Surrogate-model predictions

crystal & functional & remark & interfacial work of separation [J m-2] \\
\hline
cubic HfC(100) on a rhombohedral KSmS$_2$(10-14) substrate & ML-r2SCAN+rVV10 & this method failed a lab check: work of separation & 0.6 \\
half-Heusler YNiSb(110) on a tetragonal CuInS$_2$(110) substrate & ML-r2SCAN+rVV10 & - & 1.5 \\
L12 VRh$_3$(100) on a cubic SrS(100) substrate & ML-r2SCAN+rVV10 & this method failed a lab check: work of separation & 1.4 \\
fcc Pb(111) on a fcc Au(100) substrate & ML-r2SCAN+rVV10 & - & 1.9 \\
β-Mn-type Mo$_3$Al$_2$C(110) on a tetragonal Ti$_2$N(111) substrate & ML-r2SCAN+rVV10 & - & 4 \\